These notes report only estimates from a machine-learned model of what the named methods would give, not calculations or measurements. Some random noise has been added.

Q: What is the ML-HSE06 association energy (isolated defects minus complex) for neutral defects for the Be$_\text{Si}$-Co$_\text{i}$ complex in zinc-blende SiGe (an ordered alloy)? A: 1.66 eV.
Entry for the defect in diamond cubic Si made by adding an interstitial C atom to a vacancy with two P on neighbouring lattice sites: ML-HSE06 capture energy (drop in energy on adding one neutral interstitial to the neutral cluster) = about 3.7 eV.
In ML-HSE06, the E_b (neutral pair from neutral constituents, positive means attraction) associated with the Mn_Ge–Zn_i center in zinc-blende Si0.5Ge0.5 (ordered alloy phase) is 1.91 eV.
In the ML-HSE06 description of the Ag_Ge–Ru_i pair in Ge (germanium), the binding energy (positive if they attract) (between neutral defects) is about 2.01 eV.
If ML-HSE06 is used for substitutional molybdenum next to tantalum at an interstitial site in Ge, the resulting pair binding energy for neutral pair from neutral constituents (positive if bound) is 2.5 eV.
ML-HSE06 predicts the interstitial detachment energy (cost of moving the added interstitial far from the cluster, all species neutral) for the Cu interstitial added to the Al4V complex in diamond cubic Si (Fd-3m) to be 1.7 eV.
Q: What is the ML-HSE06 binding energy of the complex (neutral defects, isolated defects minus complex) for the W_{Si}–N_{i} center in zincblende SiGe (F-43m, #216, alloy with ordered site occupancy)? A: 2.5 eV.
